Machine-learning estimates for possibly hypothetical materials (not calculations):

[ML-r2SCAN+rVV10 with HSE06 band edges] 1L GaS on an IrTe2 electrode (remark: this method failed a lab check): electron barrier height = 1.30 eV
[ML-DFT-r2SCAN] Na2CdO2 (P21/c): static relative permittivity = 9.4
[ML-r2SCAN+rVV10] a-Ge0.71Ga0.29O1.855 (remark: a learned potential made the glass): per-atom formation energy = -1.76 eV atom⁻¹
[ML-r2SCAN+U and HSE06] Mo4Ni7CdZn4O24 (#115): static relative permittivity = 11.8
[ML-DFT-r2SCAN] F impurity in Al at T = 650 K: free energy of grain boundary segregation = -0.74 eV
[ML-DFT-r2SCAN] MoTa5Te2 (#115): estimated energy band gap = 0.00 eV
[ML-r2SCAN+rVV10] La2TeBr2 (#166), (0001) surface plane: workfunction = 3.80 eV
[ML-DFT-r2SCAN] In2Pd2Sc (#164), neutral scandium vacancy, Sc-rich growth conditions: E_f = 3.02 eV
[ML-r2SCAN+rVV10] YLi3Ge2 (#63): formation energy from the elements = -0.56 eV atom⁻¹
[ML-DFT-r2SCAN] In12Ti3CaSr2 (#129): rigidity modulus = 31.0 GPa
[ML-r2SCAN+rVV10] AlBiCdS4 (#82), (100) surface plane: IP = 6.49 eV
[ML-DFT-r2SCAN] CaAsH (#160): effective mass of electrons = 0.40 m0
[ML-r2SCAN+U] Cd2O3 (#14): bulk modulus = 119 GPa
[ML-r2SCAN+rVV10] a-Hf0.44Zr0.4Al0.1Si0.06O1.95 (remark: a learned potential made the glass): per-atom formation energy = -3.61 eV atom⁻¹
[ML-r2SCAN+rVV10] K(110)/shcherbinaite-structured V2O5(001) (remark: this method failed a lab check): W_sep = 1.95 J/m²
[ML-r2SCAN+rVV10] GaTl6Be4Na2Cl19 (#15): effective mass of electrons = 2.15 m0
[ML-DFT-r2SCAN] GaBO3 (#15): high-frequency dielectric constant ε_∞ = 3.42
[ML-DFT-HSE06] Sc4CeN5 (#87): estimated energy band gap = 0.00 eV
[ML-r2SCAN+rVV10] Sr4Pd3Ag (Pmm2), neutral Sr vacancy, Sr-rich: E_f = 2.49 eV
[ML-r2SCAN, without spin-orbit coupling, over all directions] SnBeN2 (#29): effective mass of electrons = 0.248 m0
[ML-r2SCAN+rVV10] PdS(001) grown on SrTiO3(100) (remark: this method failed a lab check): W_sep = 0.98 J/m²
[ML-DFT-r2SCAN] Cr (Im-3m), dilute Pt solute: enthalpy of dissolution of the solute from its elemental form = -0.20 eV
[ML-DFT-r2SCAN] amorphous SiO2/HfO2 with an oxide layer of 50% Mg and 50% P (remark: a learned potential made the glass; this method failed a lab check; the HfO2 is largely crystalline): Vth change = -0.319 V
[ML-DFT-HSE06] Hf15NiO32 (#1), (010) surface plane, from the bulk band edges: IP = 7.50 eV
[ML-GW (G₀W₀@r2SCAN)] CdCs2GeTe4 (#5): estimated energy band gap = 2.31 eV
[ML-DFT-r2SCAN] La8Mn4Ge16Pt3Au9 (#20): estimated energy band gap = 0.00 eV
[ML-DD-RSH-CAM] AgYTe2 (#113), yttrium-site zirconium (remark: further charges may be stable): charge-state transition level (1+/0) referenced to the VBM = 0.73 eV
[ML-DFT-r2SCAN] HfRh on top of c-BN(110): areal energy density of the interface = 2.74 J/m²
[ML-DFT-r2SCAN] V2Ra4Ba7SeO21 (#2): rigidity modulus = 26.8 GPa
[ML-r2SCAN+U on a learned potential's paths] Ba4Mn3Te10 (Cmce), Ba migration by the vacancy mechanism, charge: 2, path: the easiest: migration barrier E_m = 1.11 eV
[ML-DFT-r2SCAN] C20H18N4 (#2), (010) surface plane, from the bulk band edges: IP = 5.10 eV
[ML-PBE0] SnAl4O7 (#15): static relative permittivity = 9.9